1. UTa₃C₄ in I4₁32, #214, (100) facet: ML-RPBE E_ads(H) from RPBE -0.17 eV